# Approximate values from a learned model for possibly hypothetical materials (not simulated directly)

When Ba$_{9}$TaRu$_{2}$Se$_{12}$O$_{6}$ in Cmcm (at 300 K) is calculated with ML-r2SCAN, the lattice thermal conductivity without isotope scattering is 0.90 W/m-K. When Cd$_{5}$OS$_{4}$ in I$\bar{4}$ is calculated with ML-r2SCAN, the directionally averaged lattice thermal conductivity κ$_{l}$ at 300 K for a monoisotopic composition (Peierls–Boltzmann equation, r2SCAN) is 6.0 W/m-K. We ran ML-r2SCAN+rVV10 on Ag$_{2}$CdZn$_{3}$Ga$_{2}$S$_{8}$ in P1 and found that its directionally averaged lattice thermal conductivity κ$_{l}$ at 300 K for a monoisotopic composition (Peierls–Boltzmann equation, r2SCAN) is 2.76 W/m-K. We ran ML-r2SCAN on Sr$_{3}$Be$_{3}$Cd$_{4}$PdO$_{12}$ in R$\bar{3}$c (at 300 K) and found that its lattice thermal conductivity without isotope scattering is 2.07 W/m-K. We ran ML-r2SCAN on Be10Cd2TeSe11 in I-4 (temperature: 300) and found that its directionally averaged lattice thermal conductivity κ$_{l}$ at 300 K for a monoisotopic composition (Peierls–Boltzmann equation, r2SCAN) is 14.1 W/m-K. We ran ML-r2SCAN on Mg$_{2}$Zn$_{3}$Mo$_{5}$O$_{20}$ in I4/mmm and found that its directionally averaged lattice thermal conductivity κ$_{l}$ at 300 K for a monoisotopic composition (Peierls–Boltzmann equation, r2SCAN) is 1.45 W/m-K. We ran ML-r2SCAN+U on Ca$_{3}$TiMnSiO$_{9}$ in P1 (at 300 K) and found that its lattice thermal conductivity without isotope scattering is 3.7 W/m-K. We ran ML-r2SCAN+rVV10 on ScInTe3 in C2 and found that its directionally averaged lattice thermal conductivity κ$_{l}$ at 300 K for a monoisotopic composition (Peierls–Boltzmann equation, r2SCAN) is 1.73 W/m-K. We ran ML-r2SCAN on B2O2(CN2) in P-3m1 (at 300 K) and found that its lattice thermal conductivity without isotope scattering is 48 W/m-K. When TlIrBr6 in C2/m (temperature: 300) is calculated with ML-r2SCAN+rVV10, the directionally averaged lattice thermal conductivity κ$_{l}$ at 300 K for a monoisotopic composition (Peierls–Boltzmann equation, r2SCAN) is 0.88 W/m-K. When CaInSN in Pca2$_{1}$ is calculated with ML-r2SCAN, the directionally averaged lattice thermal conductivity κ$_{l}$ at 300 K for a monoisotopic composition (Peierls–Boltzmann equation, r2SCAN) is 6.2 W/m-K. When K$_{2}$BiNbO$_{6}$ in R3 is calculated with ML-r2SCAN, the directionally averaged lattice thermal conductivity κ$_{l}$ at 300 K for a monoisotopic composition (Peierls–Boltzmann equation, r2SCAN) is 2.71 W/m-K.